1. niobium titanium carbide (NbTi2C) (space group Cmcm): ML-DFT-r2SCAN resistivity ρ at 300 K 30 micro-ohm cm
2. trigonal Mg4Ta2O9 (0001)/cubic Cu3NbSe4 (100): ML-r²SCAN+rVV10 (remark: this method failed a lab check) work per unit area to separate the interface into two free surfaces 1.0 J m-2
3. magnesium zinc titanium oxide (MgZnTi2O6) (space group C2/c): ML-DFT-r2SCAN estimated bandgap energy 3.8 eV
4. amorphous TiSiYOxNy (Ti:Si:Y = 59:28:13, O:N = 50:50): ML-DFT-r2SCAN (remark: a learned potential made the glass) ε_s 23